A fitted model's guesses for real and hypothetical materials:

P6_3/mmc CuScO2(11-20)/Pm-3m BaSnO3(110) heterojunction by ML-r2SCAN+rVV10 with HSE06 band edges => valence band step from the substrate to the film 2.1 eV
Fm-3m LiF(100)/I-42m Cu2CdSiTe4(110) heterojunction, fit 2 by ML-r2SCAN+rVV10 with HSE06 band edges => valence band step from the substrate to the film -4.8 eV
I4_1/amd HfSiO4(101)/I-42d AgAlS2(101) heterojunction by ML-r2SCAN+rVV10 with HSE06 band edges => valence band step from the substrate to the film -2.4 eV
C2/m AlNbO4(001)/P2_13 RuSi(100) heterojunction by ML-r2SCAN+rVV10 with HSE06 band edges => valence band step from the substrate to the film -3.9 eV
R-3m KPrO2(0001) on R-3m RbSmSe2(10-14), fit 4 by ML-r2SCAN+rVV10 with HSE06 band edges (remark: 4f levels left out) => valence band step from the substrate to the film 1.4 eV
P6_3mc AlN(11-20)/Pnma Ca3SiO(100) heterojunction by ML-r2SCAN+rVV10 with HSE06 band edges => valence band step from the substrate to the film -4.0 eV
I4/mmm Sr3Ti2O7(001)/Fm-3m CaF2(111) heterojunction by ML-r2SCAN+rVV10 with HSE06 band edges => valence band step from the substrate to the film 4.1 eV
Pmn2_1 Ag3AsS4(010)/P-3m1 Ge2Sb2Te5(0001) heterojunction by ML-r2SCAN+rVV10 with HSE06 band edges => valence band step from the substrate to the film -1.1 eV
Fm-3m SrF2(110) on P42/mnm MnO2(110) by ML-r2SCAN+rVV10 with HSE06 band edges => valence band step from the substrate to the film -1.5 eV
R-3m Bi2Te3(0001) on Cmce Bi2TeO6(010) by ML-r2SCAN+rVV10 with HSE06 band edges => valence band step from the substrate to the film 1.9 eV
Imma MgB7(011)/Pmc2_1 AlInN2(010) [wurtzite (10-10)] heterojunction, fit 2 by ML-r2SCAN+rVV10 with HSE06 band edges => valence band step from the substrate to the film 1.3 eV
P6_3/mmc InGaO3(0001)/Fm-3m NaI(100) heterojunction by ML-r2SCAN+rVV10 with HSE06 band edges => valence band step from the substrate to the film -2.0 eV